Rough figures, taken from calculations and perturbed at random

wurtzite GaN, Be_Ga-V_Ga complex | approximate HSE06 (remark: Be_Ga–v_Ga(0) can rearrange into a lower defect; Be_Ga–v_Ga can rearrange into a lower defect) | transition level above valence band (0/-1): 0.62 eV
monoclinic ZrO2, silicon in place of one zirconium atom paired with titanium substituting for zirconium | approximate HSE06 (remark: the host may rearrange around Si_Zr–Ti_Zr(+2); the host may rearrange around Si_Zr–Ti_Zr(+3)) | +3/+2 ionization level above the VBM: -0.18 eV
monoclinic HfO2, Sn on the Hf sublattice adjacent to the Al_Hf substitutional defect | approximate HSE06 | energy of the 0/-1 transition above the valence band top: 0.67 eV
silicon, Ge-on-Si substitution next to the C_i defect | approximate HSE06 | +1/0 charge-state transition energy above the VBM: 0.39 eV
hexagonal La2O3 (space group P-3m1), Sr_La-Y_La complex | approximate HSE06 | location of ε(0/-1) above the valence band edge: 0.72 eV
ZrSiO4 (space group I41/amd), La on Zr's site | approximate HSE06 | +1/0 ionization level above the VBM: -0.11 eV
2H-MoS2, C on the S sublattice as a nearest neighbour of O occupying one S site | approximate HSE06 (remark: C_S–O_S(-1) has its parts in two layers; at or just beyond a band edge in HSE06) | location of ε(-1/-2) above the valence band edge: 0.8 eV
bixbyite In2O3 (space group Ia-3), nearest-neighbour configuration of Ga at a site normally held by In and the Ti_In substitutional defect | approximate HSE06 | +2/+1 level, VBM-referenced: 0.5 eV
bulk hexagonal BN, Mg on B's site next to a vacancy of B | approximate HSE06 (remark: Mg_B–v_B(-2) may not be converged; Mg_B–v_B(-3) may not be converged; Mg_B–v_B can rearrange into a lower defect) | transition level above valence band (-2/-3): 4.64 eV
4H-SiC, Mg on Si's site next to interstitial O | approximate HSE06 | transition level above valence band (-1/-2): 2.58 eV
wurtzite AlN, substitutional Ca on the Al site paired with Sc occupying one Al site at nearest-neighbour distance | approximate HSE06 | transition level for 0/-1 relative to the VBM: 1.36 eV
crystalline InGaZnO4, with Ga and Zn ordered in rows, extra F atom between lattice sites immediately neighbouring Si at a site normally held by Ga | approximate HSE06 (remark: Si_Ga–F_i(0) can rearrange into a lower defect; Si_Ga–F_i can rearrange into a lower defect) | +1/0 level, VBM-referenced: 0.24 eV